Machine-learning estimates, not calculations

crystal; symmetry; system; method; result
θ-Al2O3; -; Ga on O's site next to Sb on Al's site; ML-predicted HSE06; binding energy (positive if they attract) (Ga_O(-1) + Sb_Al(+2) → Ga_O–Sb_Al(+1)) 3.07 eV
HfZrO4; Pc; nearest-neighbor pair of interstitial Li and a Se_O substitution, an ordered alloy; surrogate HSE06; charge-neutral pair binding energy 0.24 eV
4H-SiC; -; complex of Au on the C site and Te substituting for Si; estimated HSE06; fixed-charge binding energy (q = -1) 3.04 eV
cuprite Cu2O; -; nearest-neighbour pair of a single Ta atom replacing Cu and Zn substituting for Cu; surrogate HSE06; charge-neutral pair binding energy 0.53 eV